an ML model of a learned potential predicts that amorphous silicon lanthanum oxynitride (La/(Si+La) = 0.31, N/(N+O) = 0.14) has a density of 3.80 g/cm³.

ML-HSE predicts that AlCdKF$_6$ (P$\bar{3}$1c) has a predicted band gap of 7.31 eV.

ML-r2SCAN with HSE06 band edges predicts that the H-terminated diamond (110)–CoAl interface (remark: this method failed a lab check) has an electron barrier of 4.91 eV.

ML-r2SCAN+rVV10 predicts that ZnO (0001)B on top of Al$_4$C$_3$ (0001), coincidence cell 2 (remark: this method failed a lab check) has a work of separation of 2.25 J/m².

ML-r²SCAN gives the InGaP$_2$ (001)–VZn$_3$ interface an interface energy of 0.61 J/m².

ML-r2SCAN+U+rVV10 gives Cs2MnI4 (P21/m) an energy of formation of -1.41 eV per atom.

ML-r2SCAN+rVV10 gives ZnNa$_2$K$_2$As$_2$ (R$\bar{3}$m) a bulk modulus of 19.4 GPa.

ML-r2SCAN+rVV10 with HSE06 band edges gives a film of BaF$_2$ (110) on Ge (100) a valence offset (film less substrate) of -5.88 eV.

ML-r2SCAN with HSE06 band edges predicts that the H-terminated diamond (111)–MgRh interface (remark: this method failed a lab check) has an electron barrier of 4.46 eV.

an ML model of the study of a defect (r2SCAN+rVV10, against HSE06's band edges) predicts that Si$_\text{P}$ in InP (F$\bar{4}$3m) (remark: further charges may be stable) has a defect's formation energy in mid-gap, under the growth that favours it of 1.01 eV.

ML-r2SCAN+rVV10 gives the TaSiTe$_3$ bilayer (remark: this method failed a lab check) a work of separation of 0.321 J/m².

ML-HSE gives Al$_8$Si$_{10}$Ge (R3c) a static permittivity of 14.7.

ML-r2SCAN+rVV10 predicts that Bi and Pb on each other's sites in BiPbNaS$_3$ (P2$_1$/m) (charge: 0) has an energy to exchange two nearby atoms of 0.05 eV.

ML-r²SCAN predicts that amorphous Fe84Pb6B7Si3 (remark: a learned potential made the glass) has a formation energy of 0.13 eV/atom.

ML-RPBE gives the (001) surface of La2Ti7Ga10Fe14Rh2 (P4mm) an adsorption energy of H by RPBE of -0.22 eV.

ML-r²SCAN gives PdNiSi$_2$ (Pmc2$_1$) an energy of formation of -0.47 eV per atom.